Estimates, from a fitted model

Columns: ML-estimated volume per atom [Å³]; ML-estimated Debye temperature Θ_D [K]; ML-estimated enthalpy of formation from the elements [eV/atom]
VFeH14O8F4: 9.00 382 -1.43
MnPb2H2Br3O2: 20.3 155 -1.12
CuH6C6Br2O4Cl2: 13.93 214 -0.50
AuAsO$_{4}$ [Imma, no. 74]: 15.01 207 -0.81
CsCa$_{7}$Sn$_{3}$O$_{12}$F$_{3}$: 14.26 432 -2.97
La$_{0.02}$CoBi$_{0.98}$O$_{3}$: 12.93 306 -1.29
Zr$_{0.96}$Hf$_{0.04}$: 23.3 274 -0.07
Fe$_{13}$BH$_{14}$N$_{3}$O: 7.76 497 -0.21